Surrogate-model predictions

Pm-3m HfRu(110) on P63/mmc Mo2GaC(10-10) by ML-estimated r2SCAN+rVV10 => interface separation energy 2.75 J/m²
strontium molybdate (001) (I4_1/a)/Ca4Sb2O(001) (I4/mmm) junction by ML-estimated r2SCAN+rVV10 => interface separation energy 0.49 J/m²
ThRh3(110) (Pm-3m)/tungsten mononitride (10-10) (P-6m2) junction by ML-estimated r2SCAN+rVV10 => interface separation energy 2.87 J/m²
discandium carbide (01-11) (P-3m1)/argon(100) (Fm-3m) junction by ML-estimated r2SCAN+rVV10 (remark: this method failed a lab check: work of separation) => interface separation energy 0.15 J/m²